Crystal & Space group & Case & Functional & Energy cost of swapping two nearby atoms [eV] \\
\hline
Rh2CaB2C & I4/mmm & B–Rh exchange defect, charge: 0 & ML-r2SCAN & 3.76 \\